{"compound": "Ba2SiS4 (barium thiosilicate)", "space_group": "Pnma, #62", "system": "at a temperature of 300 K", "method": "ML-DFT (r2SCAN)", "lattice thermal conductivity κl in the absence of isotopic disorder [W/(m K)]": 0.5}
{"compound": "Ti3W2As", "space_group": "I4mm, #107", "system": "W_As–As_W double antisite, charge: 0", "method": "ML-DFT (r2SCAN)", "total energy change on exchanging the positions of two nearby atoms [eV]": 1.6}
{"compound": "palladium in ruthenium at 900 K", "method": "ML-DFT (r2SCAN)", "free energy of grain boundary segregation [eV]": -0.4}
{"compound": "Ge2SSe", "space_group": "Pm, #6", "system": "(010) surface", "method": "ML-r2SCAN+rVV10", "γ_surf [J m-2]": 0.3}
{"compound": "C10H8F2O3", "space_group": "Cc, #9", "method": "ML-r2SCAN+rVV10", "effective mass of holes [m0]": 11}
{"compound": "ZnAl4As4Te", "space_group": "I-4, #82", "method": "ML-r2SCAN+rVV10", "Tr(κL)/3 of the isotopically pure material at 300 K (BTE, r2SCAN functional) [W/(m K)]": 21}
{"compound": "CsY(SeO4)2", "space_group": "P-3", "method": "ML-r2SCAN, quasi-harmonic to first order", "mean linear thermal expansion coefficient at 300 K from r2SCAN [×10⁻⁶ K⁻¹]": 18}
{"compound": "Ca3Au on amorphous SiO2", "method": "ML-DFT (r2SCAN)", "remark": "a learned potential made the glass; this method failed a lab check", "metal gate effective work function [eV]": 3.0}